According to ML-r2SCAN meta-GGA, a Sc3CoC4/AlAs(001) stack has an interfacial energy of 0.1 J m⁻².
At the ML-r2SCAN meta-GGA level, a V2AlC/3C-SiC(001) stack shows an interfacial energy of 1.4 J m⁻².
At the ML-r2SCAN meta-GGA level, ErH2 on AlN(10-10) shows an interfacial energy of 1.8 J m⁻².
At the ML-r2SCAN meta-GGA level, a Hf2Ni/GaSb(001) stack shows an interfacial energy of 0.3 J m⁻².
At the ML-r2SCAN meta-GGA level, a Ca5Ge3/GaAs(001) stack shows an interfacial energy of -0.6 J m⁻².
According to ML-r2SCAN meta-GGA, a Pd2B/3C-SiC(001) stack has an interfacial energy of 1.1 J m⁻².
According to ML-r2SCAN meta-GGA, a TiN/Ge(111) stack has an interfacial energy of 1.8 J m⁻².
According to ML-r2SCAN meta-GGA, VPd3 on AlGaSb2(110) has an interfacial energy of -0.3 J m⁻².
According to ML-r2SCAN meta-GGA, a Ta3Sb/AlGaN2(000-1) stack has an interfacial energy of 0.5 J m⁻².
According to ML-r2SCAN meta-GGA, a Nb3Te/Si(111) stack, with interfacial Pt has an interfacial energy of -0.2 J m⁻².
According to ML-r2SCAN meta-GGA, a VIr/InAlAs2(110) stack has an interfacial energy of 1.1 J m⁻².
According to ML-r2SCAN meta-GGA, a PdIn/InAlP2(001) stack has an interfacial energy of 0.8 J m⁻².
At the ML-r2SCAN meta-GGA level, a CaMg2/AlN(000-1) stack shows an interfacial energy of 1.4 J m⁻².
According to ML-r2SCAN meta-GGA, a PdSi/β-Ga2O3(010) stack has an interfacial energy of 0.8 J m⁻².
According to ML-r2SCAN meta-GGA, a RuSb/diamond(111) stack has an interfacial energy of 3.6 J m⁻².
According to ML-r2SCAN meta-GGA, a WB/O-terminated diamond(111) stack has an interfacial energy of -3.2 J m⁻².